ML-r2SCAN+U and HSE06 predicts that BiNi<sub>2</sub>AsP<sub>2</sub>O<sub>10</sub> (P2<sub>1</sub>/m) has an ε<sub>∞</sub> of 3.56. ML-HSE06 hybrid DFT gives Ca<sub>3</sub>As<sub>2</sub>O<sub>8</sub> (R-3m) an ε<sub>∞</sub> of 3.16. ML-r2SCAN0 gives Y<sub>2</sub>Zr<sub>3</sub>AlRh<sub>3</sub>O<sub>15</sub> (P4mm) an ε<sub>∞</sub> of 4.76. ML-HSE06 hybrid DFT gives BaLaBH<sub>2</sub>O<sub>5</sub> (P2<sub>1</sub>) an ε<sub>∞</sub> of 3.17.